Estimates for ideal, clean interfaces

hexagonal C(0001)/tetragonal Ba₂ZrO₄(001) by ML-predicted r2SCAN+rVV10 (remark: this method failed a lab check: work of separation) => ideal work of separation 0.45 J m-2
F-43m CdS(110) on P-62m SrP(10-10) by ML-predicted r2SCAN+rVV10 => ideal work of separation 1.01 J m-2